an ML model of a learned potential gives a-Ga0.16Ge0.16Te0.68 a mass per unit volume of 5.28 g/cc.

ML-r2SCAN meta-GGA gives a (101) slab of SrMgGe [No. 62] an oxygen adsorption energy calculated with the r²SCAN functional of -2.04 eV.

ML-PBEsol+U predicts that KMnThF7 [No. 63] has a total (electronic + ionic) dielectric constant of 10.9.

ML-r2SCAN+rVV10 gives amorphous Hf63Lu24Ti13 oxide (remark: a learned potential made the glass) a density (d) of 8.79 g/cc.

ML-HSE06 hybrid DFT gives a (001) slab of AgAlTi2O6 [No. 11] (from the bulk band edges) an ionization potential of 6.33 eV.

ML-r2SCAN meta-GGA predicts that Ni2RuMgB [No. 123] has a predicted energy gap of 0.00 eV.

ML-r2SCAN meta-GGA gives Gd3Be2Te3H7 [P4/m] (at 300 K) an isotopically pure κph of 4.3 W/m-K.

ML-r2SCAN with HSE06 band edges gives the point defect Zr_{i} in Bi2ZrTiO7 [No. 9] (remark: further charges may be stable) a trap level Et − Ev (+/0) of 3.48 eV.